formula & space group & method & result \\
\hline
BiGa12Zr3 & #123 & ML-DFT-r2SCAN & E_form (SOC) -0.26 eV per atom \\
K2MgO2 & P212121 & ML-DFT-r2SCAN & elastic modulus c12 34 GPa \\